README: all listed values are machine-learned estimates of what the stated method would give and should not be cited as calculations or measurements. Some random noise has been added.

The ML-HSE06 interstitial trapping energy for a cluster of two Mg substituted next to a vacancy in diamond cubic Si (Fd-3m) after capturing an interstitial Pd atom (remark: all defects neutral) is about 2.3 eV.
The Eb (neutral pair from neutral constituents, isolated defects minus complex) for a complex of the oxygen interstitial and the scandium interstitial in zinc-blende Si0.5Ge0.5 (alloy with ordered site occupancy), according to ML-HSE06, is 1.42 eV.
The short answer is that the ML-HSE06 binding energy of the added interstitial for a single vanadium interstitial trapped by a vacancy decorated with one N on adjacent substitutional sites in diamond-cubic Ge (Fd-3m) (remark: all defects neutral) is about 4.7 eV.
For a single Al2V defect in diamond-cubic germanium (Fd-3m) (remark: all defects neutral), ML-HSE06 gives the total vacancy-dopant binding energy as 0.8 eV.
Next is Fe on Si's site next to Li on Si's site in diamond cubic Si (Fd-3m), where ML-HSE06 puts the binding energy (positive if they attract) (between neutral defects) at about 1.60 eV.
Modelling a substitutional yttrium impurity at the germanium site next to hafnium at an interstitial site in zinc-blende Si0.5Ge0.5 (F-43m, an ordered alloy) with ML-HSE06, one finds that the pair binding energy for neutral defects (> 0 is attractive) is 2.9 eV.
